Compound & Space group & System & Method & Remark & Result \\
\hline
monoclinic La8CoGa2 & No. 12 & - & ML-r2SCAN meta-GGA & - & estimated Eg 0.00 eV \\
monoclinic Pt5TlSi & No. 10 & - & ML-r2SCAN meta-GGA & - & G 51 GPa \\
In0.0625Al0.5625Ga0.375Sb/AlSb on InP(001) & - & - & ML-HSE06 with spin–orbit coupling & this method failed a lab check & valence-band edge of In0.0625Al0.5625Ga0.375Sb above that of AlSb 0.25 eV \\
hexagonal Sc5ZrAl3 & No. 193 & - & ML-r2SCAN meta-GGA & - & ωp 2.33 eV \\
Y2WC3 & C2/m & - & ML-r2SCAN meta-GGA & - & ΔHf -0.37 eV atom⁻¹ \\
monoclinic TlSmW2O8 & No. 15 & - & ML-DD-r2SCANH & 4f levels left out & estimated Eg 4.92 eV \\
Sr4RuSe6 & C222 & - & ML-HSE06 hybrid DFT & - & estimated Eg 1.01 eV \\
Y3Ge5 contact on boron phosphide (001) & - & - & ML-r2SCAN meta-GGA & - & γ_int 0.52 J/m^2 \\
orthorhombic BaCaGd2O5 & No. 51 & - & ML-r2SCAN, quasi-harmonic to first order & - & r²SCAN orientation-averaged coefficient of linear thermal expansion at room temperature 12.1 10⁻⁶/K \\
In0.125Al0.4375Ga0.4375As/Al0.6875In0.3125As interface, strained to InP (001) & - & - & ML-HSE06 with spin–orbit coupling & this method failed a lab check & conduction-band edge of In0.3125Al0.6875As above that of In0.125Al0.4375Ga0.4375As 0.21 eV \\
monoclinic bismuth oxysulphide & No. 15 & fluorine substituting for sulfur & ML-HSE06 hybrid DFT & further charges may be stable & ε(0/+) − Ev 1.96 eV \\
GaP0.375Sb0.625/GaAs on GaP(110) & - & - & ML-HSE06 with spin–orbit coupling & this method failed a lab check & valence-band edge of GaP0.375Sb0.625 above that of GaAs 0.72 eV \\
monoclinic Co16P15N & No. 8 & - & ML-r2SCAN meta-GGA & - & ΔHf -0.42 eV atom⁻¹ \\
In0.125Ga0.875As0.8125P0.1875/GaP0.1875As0.8125 interface, strained to Ge (110) & - & - & ML-HSE06 with spin–orbit coupling & this method failed a lab check & conduction-band edge of GaAs0.8125P0.1875 above that of In0.125Ga0.875As0.8125P0.1875 0.08 eV \\
tetragonal Zn5In6Bi4S20 & No. 121 & - & ML-r2SCAN meta-GGA & - & G 22.6 GPa \\
monoclinic GdNbSiN4 (010) & No. 14 & from the bulk band edges & ML-r2SCAN+rVV10 & - & ionization potential 5.10 eV \\
cubic Be3Mn4Ge3O12S & No. 218 & - & ML-HSE06 hybrid DFT & - & ε∞ 3.09 \\
orthorhombic NbSbCo (021) & No. 63 & - & ML-r2SCAN meta-GGA & - & work function 4.46 eV \\
hexagonal Zr2FeCo3 (0001) & No. 194 & - & ML-RPBE & - & ΔE_H (RPBE) -0.68 eV \\
Sr5Ga6O14 & P21/c & Li on Sr's site & ML-HSE06 hybrid DFT & further charges may be stable & ε(-/0) − Ev 0.86 eV \\
tetragonal Ag2AuAl (001) & No. 139 & - & ML-r2SCAN meta-GGA & - & γ_surf 1.07 J/m^2 \\
cubic Al2Co6Mo6C3 & No. 227 & neutral molybdenum vacancy defect, under molybdenum-rich conditions & ML-r2SCAN meta-GGA & - & E_form 2.43 eV \\
amorphous Al0.86W0.08Ge0.06O1.483N0.112 & - & - & ML-r2SCAN+rVV10 & a learned potential made the glass & mass per unit volume 3.82 g/cm3 \\
orthorhombic ScTa3Ti7Cr3B4C9 (010) & No. 38 & - & ML-r2SCAN meta-GGA & - & γ_surf 2.29 J/m^2 \\
cubic Sc3ZrBN3 & No. 221 & - & ML-DFT (PBEsol) & - & estimated Eg 0.00 eV \\
amorphous Si0.67Y0.21Ta0.12O1.35N0.403 & - & - & ML-HSE06 hybrid DFT & a learned potential made the glass & estimated energy gap including band tails 4.12 eV \\
monolayer GaTe on VSe2 & - & - & ML-r2SCAN+rVV10 with HSE06 band edges & this method failed a lab check & Schottky barrier height for electrons 1.41 eV \\
orthorhombic YSc4Cu10Sn (111) & No. 38 & - & ML-r2SCAN meta-GGA & - & work function 3.73 eV \\
YGaO3 & Ibca & - & ML-PBE0 & without LO-TO splitting & highest-frequency Γ mode without LO–TO splitting 717 cm⁻¹ \\
amorphous Sn39As49Te12 & - & - & ML-r2SCAN+rVV10 & a learned potential made the glass & formation energy per atom (E_form) 0.01 eV atom⁻¹ \\
C38H22I2Cl2O6Zn & P-1 & - & ML-HSE06 hybrid DFT & - & estimated Eg 2.96 eV \\
amorphous 21.4Sc2O3-21.4Al2O3-34.3HfO2-22.9SiO2 (mol%) & - & - & ML-r2SCAN+rVV10 & a learned potential made the glass & mass per unit volume 4.95 g/cm3 \\